Surrogate-model predictions

Formula, Theory, Remark, Ideal work of separation [J/m²]
Ni3Sn4(20-1) deposited on HfGeO4(112), surrogate r²SCAN+rVV10, this method failed a lab check: work of separation, 1.06
Pm-3m Ti3InN(100) on C2/m Ni3Sn4(100), surrogate r²SCAN+rVV10, -, 3.36